Estimated by a model fitted to DFT

Crystal & Space group & Case & Method & Remark & Result \\
\hline
diamond cubic Si & - & cobalt atom at an interstitial site beside a Te_Si substitution & surrogate HSE06 & - & binding energy (positive if they attract) (Te_Si(+2) + Co_i(+1) → Te_Si–Co_i(+3)) -0.83 eV \\
wurtzite AlN & P63mc & substitutional Nb on the Al sublattice next to a Li_i interstitial & ML-estimated HSE06 & shallow levels aren't counted & transition level below conduction band (+3/+2) 3.22 eV \\
wurtzite GaN & - & Nb on Ga's site next to Sc on Ga's site & ML-HSE06 & - & binding energy of the pair in charge state +1 0.24 eV \\
HfO2 & Pca21 & Te_O with a neighbouring V_O with charge +2, polar orthorhombic & ML-r2SCAN & - & activation energy for migration 2.4 eV \\
hexagonal La2O3 & - & Ni on La's site next to S on O's site & ML-predicted HSE06 & shallow levels aren't counted & transition level above valence band (+7/+5) 0.63 eV \\
α-Al2O3 & R-3c & nearest-neighbor pair of an extra, interstitial carbon atom and molybdenum on the aluminum site & ML-HSE06 & - & pair binding energy at total charge +1 1.46 eV \\
beta-Si3N4 & P63/m & interstitial Be atom immediately neighbouring Si at a site normally held by N & surrogate HSE06 & - & binding energy (positive if they attract) (Si_N(-1) + Be_i(+2) → Si_N–Be_i(+1)) 2.84 eV \\
4H-SiC & P63mc & one O atom in place of a host C atom next to substitutional Se on the C site & ML-estimated HSE06 & - & pair binding energy at total charge +2 1.22 eV \\
α-quartz SiO2 & P3221 & 1NN complex of the Y-on-Si substitution with Hf at a site normally held by Si & ML-predicted HSE06 & - & binding energy of the 0 complex 0.43 eV \\
HfZrO4 & Pc & first-neighbour pair formed by Br on the O sublattice and a single F atom replacing O, an ordered alloy & ML-predicted HSE06 & shallow levels aren't counted & transition level for 0/-2 relative to the VBM 5.12 eV \\
Pt & - & Re on the Pt site paired with a Pt vacancy, fcc & ML-predicted r2SCAN & - & long-range migration barrier 1.63 eV \\
GeO2 & P3121 & Se_O + V_O complex carrying total charge +2, α-quartz & ML-r2SCAN & - & rate-limiting migration barrier 2.97 eV \\
GaP & F-43m & vacancy-assisted Si on P sites (with V_P) with charge +2, zinc-blende & surrogate HSE06 & - & kinetic barrier to long-range diffusion 2.53 eV \\
YOF & R-3m & migration of interstitial W, rhombohedral, charge +6 & ML-r2SCAN & - & activation energy for migration 2.76 eV \\
β-Ga2O3 & - & extra K atom between lattice sites directly beside interstitial O & ML-HSE06 & - & binding energy (positive if they attract) (between neutral defects) 1.54 eV \\
cubic GaAs & - & S_As substitutional defect adjacent to interstitial Be & estimated HSE06 & - & binding energy (positive if they attract) (S_As(+1) + Be_i(0) → S_As–Be_i(+1)) 0.38 eV \\
zircon, ZrSiO4 & - & nearest-neighbour pair of one In atom in place of a host Zr atom and the V_O defect & ML-estimated HSE06 & shallow levels aren't counted & depth of the -1/-3 level below the CBM 0.3 eV \\
sinoite (Si2N2O) & - & one Ag atom in place of a host Si atom directly beside substitutional Fe on the Si site & ML-HSE06 & - & complex binding energy with E_F at mid-gap -0.7 eV \\
diamond-cubic Ge & - & Ga_Ge-O_Ge pair & ML-HSE06 & - & neutral complex dissociation energy 1.3 eV \\
LiTaO3 & - & Zr_int [+2], rhombohedral & ML-HSE06 & - & migration barrier 2.3 eV \\
MgO & Fm-3m & Mn interstitial [+1], rock-salt & estimated r2SCAN & - & migration barrier 0.38 eV \\
zinc-blende InP & F-43m & Cd_In substitutional defect with Ag on the In sublattice as its nearest neighbour & ML-estimated HSE06 & shallow levels aren't counted & (-1/-2) level measured from the valence band maximum 0.52 eV \\
ZnSe & F-43m & Te_Se–V_Se pair in the 0 charge state, zinc-blende & ML-predicted r2SCAN & - & migration energy 2.35 eV \\
zinc-blende CdTe & - & interstitial Hf atoms [+1] & ML-estimated r2SCAN & - & migration energy 1.22 eV \\